{"formula": "InAlSe2", "sg": "P-1", "case": "(100) surface, from the bulk band edges", "xc": "ML-r²SCAN+rVV10", "ionization potential [eV]": 5.0}
{"formula": "C2 Lu1 Na1 O6", "sg": "C2/c, no. 15", "case": "neutral Lu-site vacancy (V(Lu)), μ_Lu at the Lu-rich limit", "xc": "ML-DFT-r2SCAN", "defect formation energy [eV]": 15.2}